Estimates, from a fitted model

ML-estimated volume modulus [gigapascals]:
GaSbSe4 (P42/mnm, #136): 23.1
YbH12N3O15: 21.2
Pt4C (C2/c, #15): 245
Ta3ZnCr2Fe3O16: 185
Ca0.98Sr0.02RuO3: 185
NiCrCoIn: 152
NiAsSe3: 36.5
KGd2BeSb3: 35.8
Hf0.15Zr0.85Al: 108
Sb3SBr: 26.7
BaCaSbF: 38.9
Tm3Co8Pd2: 141
Fe1.05Te0.95S0.05: 35.0
B2GePt2Tm: 196
BaAl5H17: 34.8
Ca4.76Ni9.24P7 (P-6, #174): 117